Properties predicted by machine learning for known or invented materials (not calculations)

When Si0.51La0.49OxNy glass (N/(N+O) = 0.36) is calculated with an ML model of a learned potential, the density is 4.84 g/cm³.

We ran ML-r²SCAN+rVV10 on C14H12N2O4SZn (No. 2) and found that its hole mass is 8.2 m_e.

We ran ML-r²SCAN+rVV10 with HSE06 band edges on monolayer PtSe2 on MoSi2(110) (remark: this method failed a lab check) and found that its electron barrier is 0.85 eV.

When the mercury magnesium beryllium telluride HgMg6BeTe8 (No. 111) is calculated with ML-r²SCAN+rVV10, the energy of formation is -0.81 eV per atom.

When Mg3SeN4 (Pmn21) is calculated with ML-HSE06 with spin-orbit coupling where it matters, averaged at 300 K, over all directions, the mean hole mass in HSE06 is 2.03 mₑ.

We ran ML-r²SCAN on the yttrium silver thorium telluride YAgThTe4 (No. 3) and found that its hole mass is 0.53 m_e.

We ran ML-r²SCAN on Ga2O3/P2O5-doped ZnO glass (5.5 mol% Ga2O3 and 4.4 mol% P2O5) (remark: a learned potential made the glass) and found that its static dielectric constant is 11.5.

When intermetallic TiV2Tc2Ru (No. 65) is calculated with ML-r²SCAN, the bulk modulus is 257 GPa.

We ran ML-r²SCANh on the zinc hafnium titanium nitride Zn3HfTi2N6 (No. 157) (remark: without LO-TO splitting) and found that its top optical phonon is 727 cm⁻¹.

We ran ML-r²SCAN+rVV10 with HSE06 band edges on V(110) on LaGaO3(010) (orthorhombic perovskite structure) and found that its electron barrier is 1.82 eV.

We ran ML-HSE06+SOC on In0.5625Ga0.4375Sb/In0.4375Al0.5625As0.75Sb0.25 on InAs(001) (remark: this method failed a lab check) and found that its hole barrier from the first layer into the second is 0.77 eV.

When an oxygen atom occupying a phosphorus lattice site (O_P) in ordered AlAs0.5P0.5 (No. 115) is calculated with ML-DD-RSH-CAM (remark: further charges may be stable), the transition level above valence band (+1/0) is 1.53 eV.

We ran ML-r²SCAN+rVV10 with HSE06 band edges on Imm2 Cu2SnTe3(010) on Pnnm CaCl2(010) (remark: this method failed a lab check) and found that its electron barrier is 3.31 eV.

When I4/mmm SrO2(001) on I-42m Zr3GeO8(001) is calculated with ML-r²SCAN+rVV10 with HSE06 band edges, the valence offset (film less substrate) is 1.45 eV.

We ran ML-HSE on HfSiOTe3 (No. 65) and found that its estimated band gap is 0.71 eV.

When Si0.66Sc0.28Ca0.06OxNy glass (N/(N+O) = 0.14) is calculated with ML-r²SCAN+rVV10 (remark: a learned potential made the glass), the formation energy is -2.92 eV/atom.